Ni1 Te3 W2 Y6 (C2/m, #12); ML-r2SCAN+rVV10; states at Fermi level 0.50 per eV per atom